# Properties predicted by machine learning for materials that may not exist

With ML-r2SCAN+U, we obtain for Hf4 Mn2 O12 Zr1 in P4/nbm, tetragonal a vibrational free energy at 200 K of 52.4 meV atom⁻¹.
Calculations on NiO2 in P-3m1 with ML-r2SCAN+U+rVV10 yield a vibrational free energy at 200 K of 84.7 meV atom⁻¹.
Calculations on Bi1 In1 Sr1 in Pnma, orthorhombic with ML-r2SCAN+rVV10 yield a vibrational free energy at 200 K of -32.1 meV atom⁻¹.
With ML-r²SCAN, we obtain for Ga1 Ru15 in Pm-3m, cubic a vibrational free energy at 200 K of 15.0 meV atom⁻¹.
Calculations on Ge1 Hg1 Te1 in P3m1, trigonal with ML-r2SCAN+rVV10 yield a vibrational free energy at 200 K of -33.6 meV atom⁻¹.
With ML-r2SCAN+rVV10, we obtain for Be4 Cu8 Sn1 Sr3 Te16 in P-1, triclinic a vibrational free energy at 200 K of -7.0 meV atom⁻¹.
Calculations on Ni16 S7 V6 in Fm-3m, cubic with ML-r²SCAN yield a vibrational free energy at 200 K of 27.5 meV atom⁻¹.
Calculations on F2 Pb1 in I4$_{1}$/amd, tetragonal with ML-r²SCAN yield a vibrational free energy at 200 K of -1.7 meV atom⁻¹.
Calculations on C4 O4 Sr1 in I4$_{1}$/amd, tetragonal with ML-r²SCAN yield a vibrational free energy at 200 K of 102.0 meV atom⁻¹.
Calculations on Co1 Cu1 O16 P4 Sn2 in P2$_{1}$/m, monoclinic with ML-r2SCAN+U yield a vibrational free energy at 200 K of 80.3 meV atom⁻¹.
Calculations on Cl1 Nb1 O2 in P4/n, tetragonal with ML-r²SCAN yield a vibrational free energy at 200 K of 45.3 meV atom⁻¹.
Calculations on Am1 Cl1 Cu8 O2 Se1 in R3m, rhombohedral with ML-r2SCAN+rVV10 yield a vibrational free energy at 200 K of 6.6 meV atom⁻¹.
Calculations on Bi1 In1 La2 O6 in R3, rhombohedral with ML-r²SCAN yield a vibrational free energy at 200 K of 29.3 meV atom⁻¹.
Calculations on Ag3 Hf10 Sc4 Se8 Te1 in R3m, rhombohedral with ML-r2SCAN+rVV10 yield a vibrational free energy at 200 K of -0.1 meV atom⁻¹.
With ML-r2SCAN+rVV10, we obtain for As9 Cs3 Sb4 in Fm-3m, cubic a vibrational free energy at 200 K of -15.7 meV atom⁻¹.
With ML-r2SCAN+rVV10, we obtain for In1 La1 S3 in P2$_{1}$/m, monoclinic a vibrational free energy at 200 K of 9.4 meV atom⁻¹.
Calculations on Mn1 O6 V2 in Pbcn, orthorhombic with ML-r2SCAN+U yield a vibrational free energy at 200 K of 66.6 meV atom⁻¹.
Calculations on Ag2ZnSiSe4 in I-42m with ML-r²SCAN yield a vibrational free energy at 200 K of -5.0 meV atom⁻¹.
Calculations on Si1 Sr2 in Fm-3m, cubic with ML-r²SCAN yield a vibrational free energy at 200 K of -8.1 meV atom⁻¹.
With ML-r²SCAN, we obtain for Ir2LiAlSeS3 in P1 a vibrational free energy at 200 K of 32.8 meV atom⁻¹.
With ML-r2SCAN+rVV10, we obtain for Tl2SeBr4 in I4/mmm a vibrational free energy at 200 K of -38.6 meV atom⁻¹.
With ML-r2SCAN+rVV10, we obtain for ZnCdTeS in R3m a vibrational free energy at 200 K of -4.1 meV atom⁻¹.
Calculations on Ba2 Ca1 Cr2 O6 in I4/mmm, tetragonal with ML-r2SCAN+U yield a vibrational free energy at 200 K of 43.0 meV atom⁻¹.
Calculations on Bi2 Mg1 Pd2 Zr1 in I-42d, tetragonal with ML-r²SCAN yield a vibrational free energy at 200 K of -4.8 meV atom⁻¹.
With ML-r2SCAN+U, we obtain for Cd1 Cr2 O4 in Pnma, orthorhombic a vibrational free energy at 200 K of 62.8 meV atom⁻¹.
With ML-r²SCAN, we obtain for C1 Cr1 Ga2 La1 S4 in P2$_{1}$, monoclinic a vibrational free energy at 200 K of 29.9 meV atom⁻¹.
With ML-r2SCAN+rVV10, we obtain for Ag1 As2 In3 Te2 in P-4m2, tetragonal a vibrational free energy at 200 K of -14.5 meV atom⁻¹.
With ML-r2SCAN+U, we obtain for Ce1 Cu3 O9 in Cc, monoclinic a vibrational free energy at 200 K of 52.5 meV atom⁻¹.
Calculations on Dy1 Ge2 Ir1 Nb1 Rh1 in P2/m, monoclinic with ML-r²SCAN yield a vibrational free energy at 200 K of 5.4 meV atom⁻¹.
With ML-r2SCAN+rVV10, we obtain for As3 Cs5 Ge1 in Pnma, orthorhombic a vibrational free energy at 200 K of -33.9 meV atom⁻¹.
With ML-r²SCAN, we obtain for As1 Dy1 O1 Zn1 in P4/nmm, tetragonal a vibrational free energy at 200 K of 17.1 meV atom⁻¹.
Calculations on Nd4TlAg3Mo8O32 in P4/nnc with ML-r²SCAN yield a vibrational free energy at 200 K of 47.3 meV atom⁻¹.